Im-3m Ta(110) on F-43m GaSb(110); ML-r2SCAN+rVV10 with HSE06 band edges (remark: this method failed a lab check); electron Schottky barrier: 0.3 eV
monoclinic CuAl(11-2) on a tetragonal ZrO2(001) substrate; ML-r2SCAN+rVV10 with HSE06 band edges (remark: this method failed a lab check); electron Schottky barrier: 0.8 eV
tetragonal TiSb2(110) on a monoclinic Y2MoO6(110) substrate; ML-r2SCAN+rVV10 with HSE06 band edges (remark: this method failed a lab check); electron Schottky barrier: 0.3 eV
fcc Ag(100) on a SrAgP(0001) [P-62m] substrate; ML-r2SCAN+rVV10 with HSE06 band edges (remark: this method failed a lab check); electron Schottky barrier: 0.4 eV
orthorhombic Ag3Sn(100) on a perovskite YScO3(001) substrate; ML-r2SCAN+rVV10 with HSE06 band edges (remark: this method failed a lab check); electron Schottky barrier: 3.4 eV
bcc Cs(100) on an orthorhombic Bi2SiO5(100) substrate; ML-r2SCAN+rVV10 with HSE06 band edges (remark: this method failed a lab check); electron Schottky barrier: 0.6 eV
Fm-3m Al(110) on P4/nmm BaHfN2(001); ML-r2SCAN+rVV10 with HSE06 band edges (remark: this method failed a lab check); electron Schottky barrier: 0.4 eV
bcc W(110) on a phase III KNO3(11-20) substrate; ML-r2SCAN+rVV10 with HSE06 band edges (remark: this method failed a lab check); electron Schottky barrier: 1.2 eV
hexagonal Ru(10-10) on a rhombohedral MgCN2(01-12) substrate; ML-r2SCAN+rVV10 with HSE06 band edges (remark: this method failed a lab check); electron Schottky barrier: 2.3 eV
cubic HoTe(100) on a tetragonal Sr4As2O(001) substrate; ML-r2SCAN+rVV10 with HSE06 band edges (remark: this method failed a lab check; 4f levels left out); electron Schottky barrier: 0.2 eV
hexagonal Be(10-10) on a rhombohedral GeSb2Te4(0001) substrate; ML-r2SCAN+rVV10 with HSE06 band edges (remark: this method failed a lab check); electron Schottky barrier: 0.0 eV
hexagonal Ta4AlC3(0001) on a monoclinic ScTaO4(010) substrate; ML-r2SCAN+rVV10 with HSE06 band edges (remark: this method failed a lab check); electron Schottky barrier: 1.1 eV
CsCl-type NdHg(100) on a perovskite KMgH3(110) substrate; ML-r2SCAN+rVV10 with HSE06 band edges (remark: this method failed a lab check; 4f levels left out); electron Schottky barrier: 0.5 eV
bcc Li(110) on a rhombohedral SrCN2(01-12) substrate; ML-r2SCAN+rVV10 with HSE06 band edges (remark: this method failed a lab check); electron Schottky barrier: 0.9 eV
bcc Nb(110) on a tetragonal SrMoO4(112) substrate; ML-r2SCAN+rVV10 with HSE06 band edges (remark: this method failed a lab check); electron Schottky barrier: 0.6 eV
Fd-3m TiW(100) [bcc (100)] on P3121 Se(10-10); ML-r2SCAN+rVV10 with HSE06 band edges (remark: this method failed a lab check); electron Schottky barrier: 1.2 eV
hexagonal VB2(10-12) on a cubic SrO(100) substrate, lattice match 2; ML-r2SCAN+rVV10 with HSE06 band edges (remark: this method failed a lab check); electron Schottky barrier: 1.1 eV
hexagonal Ti(10-11) on a X1-La2SiO5(010) substrate; ML-r2SCAN+rVV10 with HSE06 band edges (remark: this method failed a lab check); electron Schottky barrier: 1.5 eV
monoclinic Ni3Sn4(100) on a monoclinic Bi2In4S9(001) substrate; ML-r2SCAN+rVV10 with HSE06 band edges (remark: this method failed a lab check); electron Schottky barrier: 0.7 eV
fcc Ag(111) on a cubic Ba2MgWO6(100) substrate; ML-r2SCAN+rVV10 with HSE06 band edges (remark: this method failed a lab check); electron Schottky barrier: 0.9 eV
P6422 TaSi2(10-11) on P-1 HfZrO4(001) [baddeleyite (001)]; ML-r2SCAN+rVV10 with HSE06 band edges (remark: this method failed a lab check); electron Schottky barrier: 1.3 eV
D03 Fe3Al(100) on a tetragonal LaOF(001) substrate; ML-r2SCAN+rVV10 with HSE06 band edges (remark: this method failed a lab check); electron Schottky barrier: 2.7 eV
δ-NbN(100) on a rock-salt LiH(100) substrate, lattice match 2; ML-r2SCAN+rVV10 with HSE06 band edges (remark: this method failed a lab check); electron Schottky barrier: 1.0 eV
trigonal PtSe2(0001) on a 4H SiC(0001)B substrate, lattice match 3; ML-r2SCAN+rVV10 with HSE06 band edges (remark: this method failed a lab check); electron Schottky barrier: 2.1 eV